Estimated by a model fitted to DFT

ZrO2 (P42/nmc), Sr migration by the vacancy mechanism, tetragonal, on Zr's site, paired with a vacancy of Zr, charge -6 / ML-predicted HSE06 / migration barrier: 3.03 eV
CdTe (F-43m), Sn migration by the vacancy mechanism, zinc-blende, on Cd's site, paired with a vacancy of Cd, charge 0 / ML-predicted r2SCAN / migration barrier: 1.38 eV